Neural-network predictions for known or invented materials.

interface of GaAsSb (Sb content 62.5%) with HgZnS (Hg content 50%) on a (001) ZnSe substrate; ML-HSE06 with spin–orbit coupling (remark: this method failed a lab check); conduction band offset Ec(Hg0.5Zn0.5S) − Ec(GaAs0.375Sb0.625) -0.82 eV
AlAsO4 (I41md), at 300 K; ML-r²SCAN; κ_lat without phonon-isotope scattering 28.0 W/(m K)
La8PtAg2 (C2/m); ML-r²SCAN; bulk modulus B0 36.3 GPa
Bi16Sc15TaO48 (R3); ML-HSE06; predicted band gap 1.04 eV
melt-quenched amorphous Ni43Co19Fe18B20; ML-r²SCAN (remark: a learned potential made the glass; the modulus is about 15% above a fully relaxed glass's); Young's modulus 150 GPa
Ni2ZnGe (P4/mmm); ML-r²SCAN, quasi-harmonic to first order; average linear CTE at 300 K (r2SCAN) 18.0 ppm/K
amorphous Zr81W19; ML-r²SCAN (remark: a learned potential made the glass; the modulus is about 15% above a fully relaxed glass's); Young's modulus 72 GPa
Er2Zr2Tc2Br2N (F-43m); ML-HSE06+D3 (remark: 4f levels left out); predicted band gap 0.00 eV
Rb3AcV2O8 (P-3m1); ML-r²SCAN; predicted band gap 4.12 eV
(100)-oriented MgH2 surface (P42/mnm), from the bulk band edges; ML-HSE06; valence band maximum below the vacuum level 7.48 eV
Ba4SbSe2Br (Cmmm), neutral Br vacancy, Br-rich; ML-r²SCAN+rVV10; formation energy 4.35 eV
glassy 96.4SiO2·3.6La2O3; an ML model of a learned potential; ρ 2.45 g cm⁻³